Machine-learning estimates, not calculations

hexagonal MoP(10-11)/tetragonal NbRu(111) interface by ML-r2SCAN+rVV10 => ideal work of separation (W_sep) 4.28 J m⁻²
P6/mmm ZrB2(0001) on R-3m Ba3P2O8(0001) by ML-r2SCAN+rVV10 (remark: this method failed a lab check: work of separation) => ideal work of separation (W_sep) 0.5 J m⁻²
tetragonal Ca4As2O(001)/cubic KH(100) interface by ML-r2SCAN+rVV10 => ideal work of separation (W_sep) 0.47 J m⁻²
Fm-3m HfB12(110) on P-31m SrSb2O6(10-11) by ML-r2SCAN+rVV10 (remark: this method failed a lab check: work of separation) => ideal work of separation (W_sep) 2.88 J m⁻²